# Values estimated by a neural network for known or invented materials (not simulated directly)

Formula & Space group & System & Theory & Remark & Electron affinity (EA) [eV] \\
\hline
ordered MnSe$_{0.5}$S$_{0.5}$ (110) surface & I$\bar{4}$2d & from the bulk band edges & ML-HSE06 & - & 3.5 \\
Er(SeO$_{3}$)Cl (001) surface & Pnma & from the bulk band edges & ML-HSE06 & 4f levels left out & 2.4 \\